Estimated by a model fitted to DFT

Within surrogate r2SCAN+rVV10, I41md NbAs(101) on Pm-3m TiRu(100) is found to have an interface separation energy of 3.9 J/m^2.
a NiAl(110)/N-ended MoN(11−20) stack was studied in surrogate r2SCAN+rVV10 (remark: this method has passed no lab check, and failed one on pairs that react), where its work of interfacial separation per unit area equals 1.6 J/m^2.
Within surrogate r2SCAN+rVV10, the tetragonal TiAlN2(001) [rock salt (100)]/tetragonal CoGa3(001) interface is found to have an interface separation energy of 2.5 J/m^2.
the cubic PtSn2(111)/hexagonal Si3N4(0001) interface was studied in surrogate r2SCAN+rVV10 (remark: this method failed a lab check: work of separation), where its interface separation energy equals 1.9 J/m^2.
P21/m Ta2Se3(10-1) on Pm-3m TiIr3(100) was studied in surrogate r2SCAN+rVV10, where its interface separation energy equals 2.1 J/m^2.
Within surrogate r2SCAN+rVV10, the cubic TbHg(110)/α-CdP2(110) interface (remark: this method failed a lab check: work of separation) is found to have an interface separation energy of 1.7 J/m^2.
Within surrogate r2SCAN+rVV10, P4/mmm FeNi(100) on P21/m HfSe3(10-1) (remark: this method failed a lab check: work of separation) is found to have an interface separation energy of 2.5 J/m^2.
the cubic LaZn(110)/hexagonal ZnO(10-10) interface was studied in surrogate r2SCAN+rVV10 (remark: this method failed a lab check: work of separation), where its interface separation energy equals 2.6 J/m^2.